- monoclinic Fe1 Ge8 Nb4 [C2/m, monoclinic]: ML-r2SCAN+rVV10 DOS at E_F 0.300 per eV per atom
- trigonal Gd1 K3 O2 [P-3m1, trigonal]: ML-r²SCAN DOS at E_F 0.273 per eV per atom
- orthorhombic Cu1 Fe1 La2 Ru1 [Immm, orthorhombic]: ML-r²SCAN DOS at E_F 0.68 per eV per atom
- LaDyRuPtRh4 [I4/m]: ML-r²SCAN DOS at E_F 0.70 per eV per atom
- tetragonal Be1 N1 Ni2 Rh1 [P4/mmm, tetragonal]: ML-r²SCAN DOS at E_F 0.74 per eV per atom
- cubic In1 N3 Zr3 [Pm-3m, cubic]: ML-r²SCAN DOS at E_F 0.437 per eV per atom
- orthorhombic Cr7 Ge12 Ta1 [P2_12_12, orthorhombic]: ML-r²SCAN DOS at E_F 0.314 per eV per atom
- BaAl3Zn4Pt4 [I-4m2]: ML-r²SCAN DOS at E_F 0.394 per eV per atom
- orthorhombic Ga4 Ta1 Y8 Zn2 [Cmmm, orthorhombic]: ML-r²SCAN DOS at E_F 0.61 per eV per atom
- tetragonal Cu2 Pt1 Sc1 [I-4m2, tetragonal]: ML-r²SCAN DOS at E_F 0.377 per eV per atom
- tetragonal ordered EuSb0.75As0.25 [P4/mmm, tetragonal]: ML-r²SCAN DOS at E_F 1.21 per eV per atom
- CePtGe2 [Immm]: ML-r²SCAN DOS at E_F 0.526 per eV per atom